Estimates, from a fitted model

For each compound: ML-estimated band gap [eV]; ML-estimated volume per atom V₀ [Å³]; ML-estimated bulk modulus [GPa]; ML-estimated Young's modulus [gigapascals]; ML-estimated melting temperature [K]
KGeAs: 0.88 27.4 36 48 924
Ag8SiSe6: 1.09 21.9 48 34 1076
Sb2S0.24Te2.76: 0.37 31.5 37 46 825
CaSe0.2Te0.8: 3.59 30.8 43 66 2115
TbNaCs2Br6: 5.36 36.3 17 22 1056
Li2GeSe3: 2.17 23.3 31 33 873
Tm0.04Ru0.96S1.95: 1.40 14.79 190 300 1868
Cr2MgSe4: 1.41 21.6 74 71 1541